Learned estimates of DFT results for real and hypothetical materials (not simulated directly)

Pnma ScAlO3(100) on C2/m SrBi2O4(100) / ML-r²SCAN+rVV10 with HSE06 band edges / valence-band offset (ScAlO3 minus SrBi2O4) -1.36 eV
cubic Be3ZnTe4 (P-43m, cubic), Be-site vanadium, under the most favorable growth conditions for the defect / ML-r²SCAN+rVV10 with HSE06 band edges (remark: further charges may be stable) / E_form (EF at midgap) 1.31 eV
Cl in Pd at 650 K / ML-r2SCAN / free energy change per solute atom on segregation from the bulk to grain boundaries -0.85 eV
cubic Ba3Ru4O12 (Im-3m, cubic) / ML-r2SCAN / modulus of rigidity (G) 101 GPa
orthorhombic WO2 (Fdd2, orthorhombic), Cl_{O} defect / ML-r²SCAN with HSE06 band edges (remark: further charges may be stable) / (0/−) CTL above the VBM 1.29 eV
a-Si22.3B5.2Al3.8Ti3.5O65.2 / ML-r²SCAN+rVV10 (remark: a learned potential made the glass) / density (d) 2.31 g/cm3
Sb (R-3m), dilute Bi solute / ML-r²SCAN+rVV10 / enthalpy of solution from the pure element 0.19 eV
triclinic BaCrSn2F8 (P-1, triclinic), evaluated at temperature T = 300 K / ML-r²SCAN+U+rVV10 / lattice thermal conductivity κl in the absence of isotopic disorder 1.26 W/mK
orthorhombic Mn7Tc5Al2Sb22 (Cmmm, orthorhombic) / ML-PBEsol / bulk modulus B 102 GPa
orthorhombic CaZr3N4 (Cmmm, orthorhombic) / ML-r2SCAN / bulk modulus B 224 GPa
monoclinic TlPaTiO5 (C2/c, monoclinic), (010) face / ML-r2SCAN / VBM depth below vacuum 6.25 eV
hexagonal AcCo2Sn (P6_3/mmc, hexagonal) / ML-r2SCAN / room-temperature resistivity 38.1 μΩ·cm
Ba3SrO4 (Cmmm), N on O's site / ML-HSE06 (remark: further charges may be stable) / (+/0) CTL above the VBM 0.99 eV
tetragonal ZnGa10O16 (I-4, tetragonal) / ML-HSE06 / high-frequency dielectric constant 3.49
cubic Zr3CuGa3 (Im-3m, cubic) / ML-r2SCAN / unscreened plasma frequency 2.60 eV
Y6CdSi2O14 (P3) / ML-r2SCAN / electron band mass 0.62 m0